A fitted model's guesses for known or invented materials (not calculations)

1. monoclinic Ag2 Mg1 Se3 Si1 Te1 in Cm, point defect V$_\text{Te}^{0}$, Te-rich conditions: ML-DFT-r2SCAN energy of formation 1.87 eV